Machine-learning estimates, not calculations

According to ML-predicted r²SCAN+rVV10, Ti5Si3(0001) on a SrTiN2(001) substrate (remark: this method failed a lab check: work of separation) has an interfacial work of separation of 1.79 J m-2. At the ML-predicted r²SCAN+rVV10 level, HfRu(111) on a Ni2Ge(101) substrate shows an interfacial work of separation of 4.04 J m-2. At the ML-predicted r²SCAN+rVV10 level, TiN(001) deposited on Y2SiO5(001) (remark: this method failed a lab check: a work of adhesion's change between two substrates) shows an interfacial work of separation of 0.97 J m-2. According to ML-predicted r²SCAN+rVV10, LaZn(110) on a LaRh2(111) substrate has an interfacial work of separation of 2.37 J m-2. According to ML-predicted r²SCAN+rVV10, P63/mmc WSe2(0001) on C2/c GdNbO4(110) has an interfacial work of separation of 0.29 J m-2. According to ML-predicted r²SCAN+rVV10, ferroelectric orthorhombic ZrO2(100) on a LuN(100) substrate has an interfacial work of separation of 1.73 J m-2. According to ML-predicted r²SCAN+rVV10, Fm-3m Al(110) on Pnma LaAsTe(001) (remark: this method failed a lab check: work of separation) has an interfacial work of separation of 0.99 J m-2. According to ML-predicted r²SCAN+rVV10, P63/mmc NbSe2(0001) on P4/nmm LaSF(001) (remark: this method failed a lab check: work of separation) has an interfacial work of separation of 0.35 J m-2.